# Estimates from a network trained on simulations for possibly hypothetical materials

We ran ML-DD-RSH-CAM on As_{Al} in AlAsGaP (space group Pmm2) (remark: further charges may be stable) and found that its donor level (0/+) below E_c is 0.9 eV.